Predictions of a model fitted to DFT for possibly hypothetical materials (not simulated directly)

When Te₄Sb (space group P3₁21, No. 152) is calculated with ML-HSE06 hybrid DFT, the estimated band gap is 0.18 eV.
We ran ML-HSE06 hybrid DFT on Tutton salt Rb₂Mg(SO₄)₂·6H₂O and found that its estimated band gap is 7.12 eV.
When ZnCo₂Cu₆Ge₃Se₆O₆ (space group Cm, No. 8) is calculated with ML-HSE06+D3, the estimated band gap is 1.26 eV.
When BiTiScO₆ (space group P4₂nm, No. 102) is calculated with ML-HSE06 hybrid DFT, the estimated band gap is 2.57 eV.
We ran ML-HSE06 hybrid DFT on Pa4PtO10 (space group R-3m) and found that its estimated band gap is 2.04 eV.
We ran ML-HSE06 hybrid DFT on LaGeF₇ (space group P2₁, No. 4) and found that its estimated band gap is 8.68 eV.
We ran ML-HSE06 hybrid DFT on Ba3Mn2RuO9 (space group Cm) and found that its estimated band gap is 1.90 eV.
When LiMg₇Zn₈Be₁₅AlS₃₂ (space group P4̄2m, No. 111) is calculated with ML-HSE06 hybrid DFT, the estimated band gap is 4.21 eV.
When Sn₂P₂Se₆ (space group P2₁/c, No. 14) is calculated with ML-HSE06 hybrid DFT, the estimated band gap is 1.82 eV.
We ran ML-HSE06 hybrid DFT on V₃In₅SnSb₆Se₁₀ (space group P2₁, No. 4) and found that its estimated band gap is 1.04 eV.
When YAuOTe (space group Cmm2, No. 35) is calculated with ML-HSE06 hybrid DFT, the estimated band gap is 1.10 eV.
We ran ML-HSE06 hybrid DFT on Ca₄TlGe₂Te₂S₃ (space group P2₁, No. 4) and found that its estimated band gap is 0.39 eV.
When CoGaSn₂Sb₃ (space group Pmmm, No. 47) is calculated with ML-HSE06 hybrid DFT, the estimated band gap is 0.00 eV.
When TlNbF8 (space group P-1) is calculated with ML-HSE06 hybrid DFT, the estimated band gap is 5.12 eV.
When LaGdH2I4 (space group P-6m2) is calculated with ML-HSE06 hybrid DFT, the estimated band gap is 3.69 eV.
We ran ML-HSE06 with spin-orbit coupling on Mg₉Bi₆Pt₂RhAu₉ (space group C2, No. 5) and found that its estimated band gap is 0.00 eV.
When HfSnS₄ (space group P3, No. 143) is calculated with ML-HSE06 hybrid DFT, the estimated band gap is 1.47 eV.
When C₉H₂₀ClO₃PV (space group P1̄, No. 2) is calculated with ML-HSE06 hybrid DFT, the estimated band gap is 4.29 eV.
We ran ML-DD-RSH-CAM with spin-orbit coupling on Ca₁₀Nb₂Bi₅P₃O₃₀ (space group Pnma, No. 62) and found that its estimated band gap is 4.76 eV.
We ran ML-DD-RSH-CAM on Zn₃BN₃ (space group C2/m, No. 12) and found that its estimated band gap is 2.65 eV.
When SrNd2Ga2O7 (space group P42/mnm) is calculated with ML-HSE06 hybrid DFT (remark: 4f levels left out), the estimated band gap is 5.10 eV.
When (LaH₄)₂HVO₄ (space group P3̄, No. 147) is calculated with ML-HSE06 hybrid DFT, the estimated band gap is 2.85 eV.
When Rb3MgIn3Fe2As6 (space group I-4m2) is calculated with ML-DD-r2SCANH with spin-orbit coupling, the estimated band gap is 0.90 eV.
We ran ML-HSE06 hybrid DFT on Ca₂Zn₂As₂S (space group I4̄2d, No. 122) and found that its estimated band gap is 1.68 eV.